Properties predicted by machine learning for possibly hypothetical materials.

ML-r2SCAN+rVV10 with HSE06 band edges gives trigonal BaZnO2(10-10) with a hexagonal Al5C3N(0001) overlayer a valence offset (film less substrate) of 1.54 eV.
ML-r2SCAN+rVV10 predicts that P4/mmm FePt(001) on Fm-3m Yb(110) (remark: this method failed a lab check) has a work of separation of 3.65 J/m².
ML-r2SCAN+rVV10 predicts that glassy Ge–Si–Se (6 at.% Ge, 4 at.% Si and 90 at.% Se) (remark: a learned potential made the glass) has a density of 4.09 g/cm³.
ML-r2SCAN on a learned potential's paths predicts that Tc migration by the vacancy mechanism in Tc2C in Pbcn (path: the easiest) has a migration barrier of 2.37 eV.
ML-HSE06 + spin-orbit coupling gives Ag1−xSnx (x = 0.90625)/ZnS1−xSex (x = 0.625) on In0.625Al0.375As(001) (remark: this method failed a lab check) a hole barrier from the first layer into the second of 1.42 eV.
ML-r2SCAN+rVV10 gives orthorhombic BeAl2O4(101)/cubic Nb3Ge(110) (remark: this method failed a lab check) a work of separation of 2.80 J/m².
ML-HSE06 predicts that In2GeS3(100) surface in P-1 (from the bulk band edges) has an ionization energy of 4.95 eV.
ML-r2SCAN+rVV10 gives Sr3Al2As4(101) surface in C2/c (from the bulk band edges) an ionization energy of 3.78 eV.
ML-r²SCAN gives P2O5 in Pmn21 an electronic permittivity of 2.51.
ML-r²SCAN gives the PdSi/H-terminated diamond(001) interface an interface energy of 1.41 J/m².
ML-r2SCAN with HSE06's shift predicts that glassy TiHfYOx (Ti:Hf:Y = 58:32:10) (remark: a learned potential made the glass; this method failed a lab check) has a predicted Tauc gap of 4.18 eV.
ML-r²SCAN predicts that Y3LaO6 in P4/ncc has a shear modulus of 55 GPa.
ML-r²SCAN predicts that Ti3Co8Ga in R3m has a formation energy of -0.22 eV/atom.
ML-r²SCAN predicts that Nd2(SO4)3 in P31m has a mean electron effective mass of 2.9 m_e.
ML-r2SCAN with HSE06 band edges gives TiCu on InP(001) (remark: this method failed a lab check) an electron barrier of 0.26 eV.
ML-r²SCAN predicts that Ba3Zn5Al2O11 in Pmm2 (remark: without LO-TO splitting) has a highest zone-center phonon frequency of 803 cm-1.